Learned estimates of DFT results for possibly hypothetical materials (not simulated directly).

AgTiO(SbO<sub>4</sub>) in C2/c, no. 15, (1 0 0) surface, from the bulk band edges; ML-DFT (r2SCAN); ionization potential: 6.11 eV
ZrRuO4 in Cmmm; ML-DFT (r2SCAN) (remark: without LO-TO splitting); top optical phonon: 757 cm⁻¹
orthorhombic SrY<sub>2</sub>O<sub>4</sub> (001)/cubic AlAs (100); ML-r²SCAN+rVV10 with HSE06 band edges; valence offset (film less substrate): -2.86 eV
Sc(SeO<sub>3</sub>)Cl(1 0 0) surface in P-1, no. 2, from the bulk band edges; ML-hybrid DFT (HSE06); ionization potential: 8.60 eV